Sr8Al2IrPd4 (Pmm2), neutral aluminum monovacancy, at the Al-rich extreme | ML-DFT-r2SCAN | defect formation energy without geometry optimisation: 1.88 eV
quicklime (CaO) (Fm-3m), neutral calcium monovacancy, at the Ca-rich extreme | ML-DFT-r2SCAN | defect formation energy without geometry optimisation: 10.5 eV
ThMgRh2 (Fm-3m), neutral thorium monovacancy, at the Th-rich extreme | ML-DFT-r2SCAN | defect formation energy without geometry optimisation: 4.30 eV
Zr5Sn3 (P6_3/mcm), neutral tin monovacancy, at the Sn-rich extreme | ML-DFT-r2SCAN | defect formation energy without geometry optimisation: 4.34 eV
Zr3In4C6 (R-3m), neutral C vacancy, C-rich | ML-DFT-r2SCAN | defect formation energy without geometry optimisation: 0.59 eV
SiCdO3 (R-3), neutral O vacancy, O-rich | ML-DFT-r2SCAN | defect formation energy without geometry optimisation: 5.6 eV
ErPtC2 (Amm2), neutral carbon monovacancy, at the C-rich extreme | ML-DFT-r2SCAN | defect formation energy without geometry optimisation: 1.90 eV
PdSe2O7 (P2_1/c), neutral selenium monovacancy, at the Se-rich extreme | ML-DFT-r2SCAN | defect formation energy without geometry optimisation: 9.6 eV
Ba2WO4 (I41/acd), neutral Ba vacancy, Ba-rich | ML-DFT-r2SCAN | defect formation energy without geometry optimisation: 4.05 eV
Fe2TiGe (P4/mmm), neutral titanium monovacancy, at the Ti-rich extreme | ML-DFT-r2SCAN | defect formation energy without geometry optimisation: 2.70 eV
Y3VO7 (P-1), neutral vanadium monovacancy, at the V-rich extreme | ML-DFT-r2SCAN | defect formation energy without geometry optimisation: 17.6 eV
Ge2YGaTe5 (Cmc21), neutral Ga vacancy, Ga-rich | ML-r2SCAN+rVV10 | defect formation energy without geometry optimisation: 2.75 eV